Surrogate-model predictions

HfO2 (space group Pca21), La on Hf's site next to Re on Hf's site by ML-HSE06 => binding energy (positive if they attract) (La_Hf(-1) + Re_Hf(-3) → La_Hf–Re_Hf(-4)) -0.05 eV